Machine-learning estimates, not calculations

When the Ni3Ge(100)/TbMg(100) interface is calculated with estimated r2SCAN+rVV10, the W_sep is 4 J/m2.
When a film of Ca(001) on Ta2Si(112) is calculated with estimated r2SCAN+rVV10 (remark: this method has passed no lab check, and failed one on pairs that react), the W_sep is 2.2 J/m2.
When the Cu3Ge(100)/MnO2(110) interface is calculated with estimated r2SCAN+rVV10 (remark: this method failed a lab check: work of separation), the W_sep is 1.6 J/m2.
When I4/mmm WSi2(110) on P63/mmc CaIn2P2(0001) is calculated with estimated r2SCAN+rVV10 (remark: this method failed a lab check: work of separation), the W_sep is 2.2 J/m2.
We ran estimated r2SCAN+rVV10 on the Cu(111)/BaI2(001) interface (remark: this method failed a lab check: work of separation) and found that its W_sep is 0.7 J/m2.
When the LaRu2(100)/Y3TaO7(010) interface is calculated with estimated r2SCAN+rVV10 (remark: this method failed a lab check: work of separation), the W_sep is 2.1 J/m2.
We ran estimated r2SCAN+rVV10 on Pm-3m MgPd(100) on Cmcm TiSi2(010) and found that its W_sep is 3.3 J/m2.
When the NbSi2(0001)/Sb2Te3(0001) interface is calculated with estimated r2SCAN+rVV10 (remark: this method failed a lab check: work of separation), the W_sep is 1 J/m2.
We ran estimated r2SCAN+rVV10 on R-3m RbDyO2(10-11) on Cmc21 Bi2SiO5(110) and found that its W_sep is 1 J/m2.
We ran estimated r2SCAN+rVV10 on the Ti3B4(001)/YPO4(110) interface (remark: this method failed a lab check: work of separation) and found that its W_sep is 1.4 J/m2.
We ran estimated r2SCAN+rVV10 on the VIr3(110)/TaP(001) interface and found that its W_sep is 5.5 J/m2.
We ran estimated r2SCAN+rVV10 on the Ru(0001)/SrTl(110) interface and found that its W_sep is 2.6 J/m2.
When Pnma MoGe2(001) on P-3m1 Li2CeP2(0001) is calculated with estimated r2SCAN+rVV10 (remark: this method failed a lab check: work of separation), the W_sep is 1.5 J/m2.
When the TaNi2(112)/Dy(0001) interface is calculated with estimated r2SCAN+rVV10, the W_sep is 3.9 J/m2.
When the Rh(100)/HfMo2(111) interface is calculated with estimated r2SCAN+rVV10, the W_sep is 6.2 J/m2.
We ran estimated r2SCAN+rVV10 on the TiAl(101)/TiTc(111) interface and found that its W_sep is 4.2 J/m2.
We ran estimated r2SCAN+rVV10 on the PbSe(100)/SrBi2O4(100) interface and found that its W_sep is 0.3 J/m2.
We ran estimated r2SCAN+rVV10 on the NdCd(110)/TiW(110) [bcc (110)] interface and found that its W_sep is 2.8 J/m2.
When P6/mmm HfB2(10-11) on P63/mmc Tm(10-10) is calculated with estimated r2SCAN+rVV10, the W_sep is 3.3 J/m2.
We ran estimated r2SCAN+rVV10 on the CdP2(100)/cubic C(110) interface and found that its W_sep is 2 J/m2.
When the AuSn(0001)/MoN(10-11) interface is calculated with estimated r2SCAN+rVV10, the W_sep is 2.1 J/m2.
We ran estimated r2SCAN+rVV10 on the HfC(100)/SrMoO4(112) interface (remark: this method failed a lab check: work of separation) and found that its W_sep is 1.1 J/m2.
When the Cs2SnCl6(111)/SnS2(0001) interface is calculated with estimated r2SCAN+rVV10, the W_sep is 0.2 J/m2.
When the LaYO3(100)/PtP2(100) interface is calculated with estimated r2SCAN+rVV10, the W_sep is 1.5 J/m2.